According to ML-r2SCAN, trigonal B4 Li6 O16 Sr1 Zr3 (P-31c) (remark: without LO-TO splitting) has a highest phonon wavenumber at q = 0 (without LO–TO splitting) of 1252 1/cm.

According to ML-r2SCAN, LiSc2TaN4 (Fmm2) (remark: without LO-TO splitting) has a highest phonon wavenumber at q = 0 (without LO–TO splitting) of 719 1/cm.

According to ML-r2SCAN, Ga2OSe2 (R-3m) (remark: without LO-TO splitting) has a highest phonon wavenumber at q = 0 (without LO–TO splitting) of 657 1/cm.

At the ML-PBEsol+U level, orthorhombic Ba1 O5 V2 (Pmmn) (remark: without LO-TO splitting) shows a highest phonon wavenumber at q = 0 (without LO–TO splitting) of 938 1/cm.

At the ML-r2SCAN+rVV10 level, orthorhombic Cs3 Se1 Te3 V1 (Pnma) (remark: without LO-TO splitting) shows a highest phonon wavenumber at q = 0 (without LO–TO splitting) of 354 1/cm.

According to ML-r2SCAN, tetragonal P1 Si1 (I4/m) (remark: without LO-TO splitting) has a highest phonon wavenumber at q = 0 (without LO–TO splitting) of 551 1/cm.

According to ML-HSE06, La2ScVS6 (P21/c) (remark: without LO-TO splitting) has a highest phonon wavenumber at q = 0 (without LO–TO splitting) of 371 1/cm.

At the ML-r2SCAN+U level, NiMn2O4 (P1) (remark: without LO-TO splitting) shows a highest phonon wavenumber at q = 0 (without LO–TO splitting) of 626 1/cm.

According to ML-r2SCAN, Li2TiMnSe4 (I41/acd) (remark: without LO-TO splitting) has a highest phonon wavenumber at q = 0 (without LO–TO splitting) of 341 1/cm.

According to ML-r2SCAN+rVV10, triclinic As1 Li1 P2 S6 (P-1) (remark: without LO-TO splitting) has a highest phonon wavenumber at q = 0 (without LO–TO splitting) of 621 1/cm.

According to ML-r2SCAN+rVV10, cubic Ge3 In3 Ir3 Se7 Ta1 (I-43m) (remark: without LO-TO splitting) has a highest phonon wavenumber at q = 0 (without LO–TO splitting) of 282 1/cm.

At the ML-HSEsol level, monoclinic Ba1 Ce1 Ga8 Li1 S2 Te9 (P2$_1$) (remark: without LO-TO splitting) shows a highest phonon wavenumber at q = 0 (without LO–TO splitting) of 390 1/cm.

According to ML-r2SCAN+rVV10, tetragonal ordered MgSe$_{0.6}$S$_{0.4}$ (I4/mmm) (remark: without LO-TO splitting) has a highest phonon wavenumber at q = 0 (without LO–TO splitting) of 335 1/cm.

At the ML-r2SCAN level, TlYHgTe3 (Cmcm) (remark: without LO-TO splitting) shows a highest phonon wavenumber at q = 0 (without LO–TO splitting) of 164 1/cm.

According to ML-r2SCAN+rVV10, orthorhombic Ba1 Cu2 Se2 Si1 Te2 (Fmm2) (remark: without LO-TO splitting) has a highest phonon wavenumber at q = 0 (without LO–TO splitting) of 389 1/cm.

At the ML-r2SCAN+rVV10 level, monoclinic Hf4 S3 Se3 Te2 (C2/m) (remark: without LO-TO splitting) shows a highest phonon wavenumber at q = 0 (without LO–TO splitting) of 305 1/cm.